Properties predicted by machine learning for materials that may not exist (not simulated directly).

NbMnZn2 in Fm-3m was studied in ML-r2SCAN, where its ρ equals 7.87 g/cc. YScZrZn in R3m was studied in ML-r2SCAN, where its E_coh with spin-orbit coupling equals 3.90 eV per atom. Within ML-r2SCAN, Mn3BiSb2P3O15 in C2/c (at T = 300 K) is found to have a κ_lat (c axis) of 1.34 W/(m·K). LaAuNiGa2 in Imm2 was studied in ML-r2SCAN, where its −Re(ε)/Im(ε) at a wavelength of 633 nm equals 0.28. Nb3Sn/F-terminated diamond(110) was studied in ML-r²SCAN with HSE06 band edges (remark: this method failed a lab check), where its EF − Ev at the interface equals 4.45 eV. Within ML-r2SCAN, Mn2VCo3PdPt2 in Cm is found to have an unscreened free-electron (Drude) plasma energy of 3.42 eV. La2PoO2 in Cmc21 was studied in ML-r²SCAN+rVV10, where its electron effective mass along c equals 1.61 m_e. RbAg2LiF4 in Cmcm was studied in ML-r²SCAN shifted to the HSE06 gap, where its limiting efficiency of a 0.5-micrometre-thick solar cell based on the direct absorption spectrum equals 0.2 %. Within ML-r²SCAN shifted to the HSE06 gap, Zn(HCrO4)2 in P21/c is found to have an optical birefringence at 589 nm of 0.080. Within ML-r2SCAN, Ti4N5Al in P4/mmm is found to have an absorptance averaged over the solar spectrum in the opaque limit of 33.5 %. Hf5NbCo4 in P-1 was studied in ML-r2SCAN, where its second-order elastic constant C11 equals 229 GPa. Within ML-r2SCAN, Ba3MgP4Pt4Au4 in P3m1 is found to have a small-sphere absorption in water over the 400–700 nm range of 18.5 μm²/μm³. Within ML-r²SCAN+rVV10, Mg2BeZnSe4 in I-42m is found to have an energy offset of the second conduction band from the first of 0.71 eV. Within ML-r²SCAN+U, AlInF6 in R-3 (at 300 K) is found to have a lattice component of thermal diffusivity of 2.58 mm²/s. Within ML-r²SCAN+rVV10, Na(110)/ZrC(110) (remark: this method failed a lab check) is found to have a work of adhesion (lesser of the work of separation and twice the metal surface energy) of 0.54 J m-2. Within ML-r²SCAN+rVV10, Sr3CaSiNiPt2 in R3m is found to have a reflectivity (550 nm) of 47.3 %. Mg3ZnIn3 in Cmmm was studied in ML-r2SCAN, where its reflectivity (550 nm) equals 83.2 %. Within ML-r2SCAN, ZrNiRu2B in P63mc is found to have an average sound velocity of 3.85 km s⁻¹. LaCuTeO6 in P-31c (at T = 300 K) was studied in ML-r2SCAN, where its polycrystalline lattice thermal conductivity (100 nm grain size) equals 4.8 W/(m·K). NdSeF in P4/nmm was studied in ML-r2SCAN, where its second-order elastic constant C13 equals 66 GPa. MgSiN2(010) [Pna21]/ZrS3(001) [P21/m] was studied in ML-r²SCAN+rVV10 with HSE06 band edges, where its conduction band offset ΔEc (positive if lower in ZrS3) equals 4.02 eV. ZnRhGaSeS3 in P1 was studied in ML-r²SCAN+rVV10 and r²SCAN, where its maximum harvesting FOM (e31,f)²/(ε_0ε_r) equals 0.56 GPa. Within ML-r²SCAN with HSE06's shift, glassy zirconium phosphorus silicon oxide (Zr0.92P0.04Si0.04O2.02) (remark: a learned potential made the glass; this method failed a lab check) is found to have a refractive index (633 nm) of 2.154. Within ML-PBE0, Ce7Pu8NiBi7SbO16 in I4mm is found to have a ρ of 10.1 g/cc.